Surrogate-model predictions

With ML-estimated r²SCAN+rVV10, we obtain for the PbO(100)/TiO2(101) (P4_2/mnm) interface an ideal work of separation (W_sep) of 0.4 J m-2.

Calculations on P4/mmm NbRu(101) on R-3m RbSmS2(10-14) with ML-estimated r²SCAN+rVV10 (remark: this method failed a lab check: work of separation) yield an ideal work of separation (W_sep) of 1.7 J m-2.

With ML-estimated r²SCAN+rVV10, we obtain for the monoclinic HfZrO4(001) [ferroelectric hafnia (100)]/LaN(100) interface an ideal work of separation (W_sep) of 1.8 J m-2.

Calculations on the Ag3Sn(001)/hexagonal GaN(10-10) interface with ML-estimated r²SCAN+rVV10 (remark: this method failed a lab check: work of separation) yield an ideal work of separation (W_sep) of 1.3 J m-2.

Calculations on the Mg(0001)/SrHfO3(001) interface with ML-estimated r²SCAN+rVV10 (remark: this method failed a lab check: a work of adhesion's change between two substrates) yield a separation work of 0.9 J m-2.

With ML-estimated r²SCAN+rVV10, we obtain for the NbSi2(0001)/MgI2(0001) interface (remark: this method failed a lab check: work of separation) an ideal work of separation (W_sep) of 0.4 J m-2.

With ML-estimated r²SCAN+rVV10, we obtain for the hexagonal MoS2(0001)/K3Bi(10-10) interface an ideal work of separation (W_sep) of 0.4 J m-2.

With ML-estimated r²SCAN+rVV10, we obtain for the Ag(100)/rhombohedral CuAlO2(01-12) interface (remark: this method failed a lab check: work of separation) an ideal work of separation (W_sep) of 0.9 J m-2.